According to ML-r2SCAN, Co6Si24PdRu3Rh2 (P-3m1) has a lowest unscreened intraband plasma energy over electric-field directions of 2.58 eV.

At the ML-r²SCAN+rVV10 level, AsCeI (C2/m) (temp. 300 K) shows a CV/V of 1.22 MJ/(m³ K).

At the ML-r2SCAN level, AgSrP (Pmn2₁) shows an inverse volume compressibility of 56 GPa.

At the ML-r2SCAN level, AlCuV₂ (I4/mmm) shows a Young's modulus E of 166 GPa.

According to ML-r²SCAN+rVV10, the SrF₂(111)/Cu(001) interface (remark: this method failed a lab check) has an equilibrium wetting angle θeq of 140 degrees.

According to ML-r2SCAN, V6LiAl (Pm-3) has a mean-field critical temperature of 471 K.

According to ML-r²SCAN+rVV10 with HSE06 band edges, a Na(110) [Im3̄m]/CaSb₂O₆(112̄0) [P3̄1m] stack (remark: this method failed a lab check) has a p-type Schottky barrier height of 4.38 eV.

According to ML-r2SCAN, BaRuSe3 (R-3m) has a Debye temp. of 188 K.

According to ML-r2SCAN, Al₁₂Y (P6₃/m) has an ε″(633 nm) of 29.8.

According to ML-r2SCAN, Pd₂HoGe (Pnma) has a lowest unscreened intraband plasma energy over electric-field directions of 1.99 eV.

At the ML-r2SCAN level, GaCo₃Y₄ (P4/mmm) shows a DOS(EF) of 0.439 per eV per atom.

At the ML-r²SCAN + spin-orbit coupling level, S₂GeP (I4̄2d) shows a r²SCAN bandgap including SOC of 1.30 eV.